Crystal & Space group & Case & Theory & Valence band maximum below the vacuum level [eV] \\
\hline
manganese(II) phosphate fluoride & #15 & (7 1 $\bar{1}$) facet & ML-r2SCAN+U & 6.14 \\
ScGaPtO$_{5}$ & #62 & (0 1 1) facet & ML-r2SCAN & 5.99 \\
K$_{2}$HgCl$_{4}$·H$_{2}$O & #55 & (1 2 0) facet & ML-r2SCAN & 6.45 \\
Ag$_{2}$PSe$_{5}$ & #1 & (0 1 0) facet & ML-r2SCAN+rVV10 & 5.30 \\
V$_{2}$KO$_{4}$ & #62 & (1 1 0) facet & ML-r2SCAN+U & 3.24 \\
La$_{3}$BiS$_{6}$ & #11 & (1 0 0) facet & ML-r2SCAN & 5.55 \\
PO$_{2}$ & #11 & (0 0 1) facet & ML-r2SCAN & 7.37 \\
lithium iron(III) oxide & #141 & (0 0 1) facet & ML-r2SCAN+U+rVV10 & 4.92 \\
indium orthoborate & #2 & (0 1 1) facet & ML-r2SCAN & 7.18 \\
FeAuI$_{2}$ & #12 & (1 0 0) facet & ML-r2SCAN+rVV10 & 5.41 \\
BaSnAu$_{2}$Se$_{9}$S$_{4}$ & #1 & (1 0 1) facet & ML-r2SCAN+rVV10 & 5.59 \\
LiAc$_{2}$NaO$_{4}$ & #2 & (1 0 $\bar{1}$) facet & ML-r2SCAN & 3.89 \\